Surrogate-model predictions for known or invented materials:

Calculations on C8H12Cl3N5Os [C2/c] with ML-DFT-r2SCAN yield a r2SCAN-calculated gap in the absence of spin-orbit effects of 2.23 eV.

With ML-r2SCAN+U and HSE06, we obtain for MgTm<sub>2</sub>SnO<sub>6</sub> [R3] a maximum harvesting FOM (e<sub>31</sub>,f)²/(ε_0ε_r) of 0.69 GPa.

Calculations on CaCoB<sub>2</sub>OsO<sub>8</sub> [P-1] with ML-DFT-HSE06 yield a predicted smallest direct gap of 2.22 eV.

With ML-DFT-r2SCAN, we obtain for Zn4AgSi3 [Pmm2] a Young's modulus E of 80 GPa.

Calculations on Ag<sub>4</sub>Cd<sub>8</sub>Pb [Fm-3m] with ML-DFT-r2SCAN yield a ρ of 9.1 g cm⁻³.

With ML-r2SCAN shifted to the HSE06 gap, we obtain for Cs<sub>2</sub>Ca(CO<sub>3</sub>)<sub>2</sub> [R-3m] a direct absorption coefficient at 589 nm of 0.0 per μm.

With ML-r2SCAN+U, we obtain for CaCoF<sub>5</sub>(0 0 1) surface [C2/c] (from the bulk band edges) an EA of 5.95 eV.

With ML-r2SCAN shifted to the HSE06 gap, we obtain for Ti<sub>2</sub>SeN<sub>2</sub> [P1] a direct absorption coefficient at 589 nm of 14.9 per μm.